Estimates, from a fitted model

Columns: ML-estimated high-frequency dielectric constant; ML-estimated Debye temperature [K]; ML-estimated melting point [K]; ML-estimated atomic volume [Å³]; ML-estimated static dielectric constant ε(0)
Cd<sub>6</sub>Zn<sub>3</sub>Li<sub>3</sub>AsP<sub>6</sub>, 10.8, 313, 1141, 19.6, 18.4
NiTi<sub>2</sub>MgS<sub>3</sub>O<sub>11</sub>, 3.54, 498, 1196, 12.2, 9.7
Cl5KZr, 2.96, 175, 727, 29, 7.5
AlSe, 6.3, 243, 1375, 24, 8.4
Mg<sub>5</sub>CdP<sub>4</sub>, 7.8, 393, 1619, 21, 15.4
Pb<sub>0.26</sub>Sn<sub>0.74</sub>Te (Fm-3m, cubic), 44.2, 191, 1087, 32, 291
Ge<sub>3</sub>Fe<sub>4</sub>O<sub>12</sub>, 4.30, 561, 1553, 11.2, 13.0
Bi<sub>2</sub>MgO<sub>4</sub> (I4/mmm, tetragonal), 4.95, 275, 1292, 15.2, 24.3
PtBr4, 5.8, 126, 510, 28, 5.5
FeMg<sub>3</sub>F<sub>8</sub>, 1.88, 582, 1392, 11.2, 5.9
Gd<sub>0.13</sub>Yb<sub>0.87</sub>VO<sub>4</sub>, 3.87, 419, 2004, 13.1, 11.9
MnNbLiO<sub>5</sub>, 5.6, 546, 1559, 10.5, 23.8
HgAgNaGeS<sub>4</sub>, 5.5, 200, 985, 23, 11.5
Mn3TcPbO6, 5.7, 347, 1492, 12.7, 25.4
Nb<sub>2</sub>Sr<sub>6</sub>O<sub>11</sub>, 3.90, 411, 2402, 15.1, 21.0
BrCl (F-43m, cubic), 4.29, 126, 211, 31, 3.92